| Crystal | Symmetry | System | Functional | Remark | Result |
|---|---|---|---|---|---|
| Pt (111) bonded to Sr-terminated SrMoO3 (001) (cubic perovskite type) | - | - | ML-r²SCAN+rVV10 | this method failed a lab check | separation work 1.87 J m⁻² |
| Si (111) with an YSb overlayer | - | - | ML-r²SCAN with HSE06 band edges | this method failed a lab check | electron Schottky barrier 0.39 eV |
| SrC8 | Fddd | - | ML-r²SCAN, quasi-harmonic to first order | - | mean linear thermal expansion coefficient at 300 K from r2SCAN 7.6 ppm/°C |
| Ba2YP3O11 | P21/c, no. 14 | - | ML-hybrid DFT (HSE06) | - | estimated band gap E_g 7.36 eV |
| Ni3Ti3Se2O16 | Cm, no. 8 | - | ML-r²SCAN+U | - | hole effective mass 4.0 m0 |
| Er2CS | R-3m | - | ML-hybrid DFT (HSE06) | 4f levels left out | estimated band gap E_g 0.15 eV |
| 63SnO2·37GeO2 glass | - | - | ML-r²SCAN+rVV10 | a learned potential made the glass | energy of formation ΔE_f -1.69 eV atom⁻¹ |
| LaMgCu2Al intermetallic | P-1, no. 2 | - | ML-DFT (PBEsol) | - | intrinsic resistivity at 300 K 47 uOhm cm |
| YB4 (100) [P4/mbm]/ZnS (110) [F-43m] interface | - | - | ML-r²SCAN+rVV10 with HSE06 band edges | this method failed a lab check | electron Schottky barrier 1.31 eV |
| Co (0001) bonded to SrF2 (110) (fluorite type) | - | - | ML-r²SCAN+rVV10 with HSE06 band edges | - | electron Schottky barrier 3.85 eV |
| Hg0.3125Mg0.6875Se/In0.0625Ga0.9375As on InP(001) | - | - | ML-HSE06+SOC | this method failed a lab check | valence band lineup (Hg0.3125Mg0.6875Se measured from In0.0625Ga0.9375As) -1.14 eV |
| ErAlPt2 | Cmcm | (021) surface | ML-DFT (r2SCAN) | - | work function φ 3.45 eV |
| barium lanthanum iridium arsenide (BaLaIrAs2) | C2/m, no. 12 | (0 0 1)-oriented surface | an ML model of the study of adsorption in HSE06+D4 (starting from r²SCAN's structures) | - | adsorption energy of hydrogen from HSE06 with the D4 dispersion correction -0.19 eV |
| calcium gallium silicide (CaGaSi) | P-6m2, no. 187 | (11-20)-oriented surface | ML-DFT (PBEsol) | - | work function φ 3.97 eV |
| iridium tin germanide (IrSnGe) | C2/m, no. 12 | - | ML-DFT (r2SCAN) | - | ΔH_f -0.23 eV atom⁻¹ |
| copper aluminum telluride (CuAlTe2) | I-42d, no. 122 | (1 1 0)-oriented surface | an ML model of the study of adsorption in HSE06 (starting from r²SCAN+rVV10's structures) | - | ΔE_S* (HSE06) 0.18 eV |